Learned estimates of DFT results for possibly hypothetical materials:

We ran ML-r2SCAN+rVV10 on (ZrO2)0.608(SiO2)0.287(La2O3)0.105 glass (remark: a learned potential made the glass) and found that its formation energy is -3.5 eV/atom.
When (SiO2)0.573(In2O3)0.153(Ga2O3)0.121(ZnO)0.153 glass is calculated with ML-r2SCAN+rVV10 (remark: a learned potential made the glass), the formation energy is -2.4 eV/atom.
We ran ML-r2SCAN+rVV10 on (SiO2)0.667(CaO)0.292(Na2O)0.042 glass (remark: a learned potential made the glass) and found that its formation energy is -3.1 eV/atom.
We ran ML-DFT-r2SCAN on glassy Co60Ni23Zr12Al5 (at.%) (remark: a learned potential made the glass) and found that its formation energy is -0.1 eV/atom.